| formula | symmetry | system | method | remark | result |
|---|---|---|---|---|---|
| ordered CdTe0.75S0.25 | Pmm2 | Ru_{Cd} | ML-HSE06 | further charges may be stable | transition level above valence band (+1/0) 0.4 eV |
| gold(111)/Ca3Ti2O7(110) contact | - | - | ML-r2SCAN+rVV10 with HSE06 band edges | this method failed a lab check | electron barrier 1.1 eV |
| Fd-3m ZrMo2(110) on P63/mmc Ti2AlN(0001) | - | - | ML-r2SCAN+rVV10 | this method failed a lab check | work of separation 4.7 J/m² |
| strontium lanthanum manganese oxide Sr2LaMn2O7 | R-3m | (0001) surface | ML-r2SCAN | - | work function 2.5 eV |
| Bi6O5F8 | P1 | Va_{F} | ML-HSE06 | further charges may be stable | transition level above valence band (+1/0) 3.6 eV |
| gallium vanadate (GaVO4) | Cmcm | H_{i} | ML-DD-RSH-CAM | further charges may be stable | transition level above valence band (+1/0) 2.9 eV |
| amorphous Ca68Ti18B9Mg5 | - | - | ML-r2SCAN | a learned potential made the glass; the modulus is about 15% above a fully relaxed glass's | Young's modulus 21 GPa |
| junction between gallium antimonide and zinc selenide, pseudomorphic on GaAs(001) | - | - | ML-HSE06 + spin-orbit coupling | this method failed a lab check | hole barrier from the first layer into the second 2.0 eV |